Estimates, from a fitted model

Columns: ML-estimated thermal conductivity k [W/(m K)]; ML-estimated melting temperature [K]; ML-estimated heat of formation [eV/at.]; ML-estimated atomic volume [Å^3]; ML-estimated Debye temperature [K]
CoBiSeCl2: 0.88, 840, -0.70, 23.4, 180
Al<sub>0.5</sub>In<sub>0.5</sub>SnS<sub>3</sub>: 0.85, 1034, -0.75, 23.3, 230
Immm K<sub>2</sub>ZnO<sub>2</sub>: 2.46, 1115, -1.59, 18.05, 310
YSbRu: 11.4, 1901, -0.78, 21.2, 290
Mg<sub>2</sub>C<sub>0.69</sub>Si<sub>0.31</sub>: 6.1, 1575, -0.12, 16.16, 690
Li2GeMoO6: 3.16, 1097, -2.13, 10.78, 480
Eu<sub>3</sub>NbO<sub>7</sub>: 1.49, 2208, -3.36, 13.74, 390
Mg2Ge0.78Si0.22: 3.91, 1345, -0.34, 21.6, 490
MgPSnAs: 4.65, 1088, -0.40, 25.8, 300
Na<sub>3</sub>TbTe<sub>4</sub>: 6.6, 1091, -1.11, 30.3, 170
Zr<sub>1.12</sub>Bi<sub>0.18</sub>Sb<sub>0.72</sub>Ir<sub>0.98</sub>: 6.0, 2072, -1.00, 20.4, 280
MgAsSe<sub>3</sub>: 1.87, 902, -0.63, 24.4, 210
Mg<sub>3</sub>SnO: 2.84, 1525, -1.28, 16.85, 440
P4/nmm NdCuSeO: 2.21, 1751, -2.16, 17.50, 270
RuN<sub>3</sub>: 22.4, 884, 0.52, 10.49, 470
Ba<sub>2</sub>F<sub>6</sub>Mg: 2.43, 1319, -4.08, 15.05, 340
P<sub>2</sub>Pt<sub>3</sub>S<sub>8</sub>: 4.01, 920, -0.38, 22.7, 180
K<sub>15</sub>Li<sub>3</sub>CoSb<sub>6</sub>As: 0.86, 900, -0.53, 35.8, 180
Nb<sub>0.75</sub>Ta<sub>0.25</sub>S<sub>2</sub>: 9.3, 1577, -1.19, 19.39, 280
FeSn0.96Ga0.04: 7.9, 1281, -0.06, 17.84, 320
LuNi<sub>2</sub>Cl<sub>7</sub>: 1.73, 926, -1.58, 23.0, 190
Pr<sub>4</sub>Bi<sub>2</sub>O<sub>9</sub>: 1.36, 1768, -2.85, 16.60, 290
Er<sub>7</sub>Ni<sub>2</sub>Ir<sub>2</sub>: 1.73, 1402, -0.62, 22.1, 200
TmCuSb<sub>2</sub>: 22.1, 1362, -0.65, 22.1, 210
Ba<sub>2</sub>GeO<sub>4</sub>: 2.17, 1880, -2.83, 17.03, 310
F-43m YPPd: 2.98, 1799, -1.36, 18.19, 310
HClO4: 2.03, 246, -0.26, 12.62, 240
Er<sub>3</sub>Rh<sub>2</sub>Ge<sub>3</sub>: 10.2, 1934, -0.99, 19.26, 290
Zn<sub>1.2</sub>Mg<sub>0.8</sub>Ge: 14.4, 958, -0.19, 18.75, 360
La0.02Y0.98RhSi4: 11.7, 1654, -0.66, 16.57, 490
AgSmTe<sub>2</sub>: 0.86, 1370, -1.06, 29.4, 180
BeGeAs<sub>2</sub>: 37.1, 1392, -0.21, 19.59, 410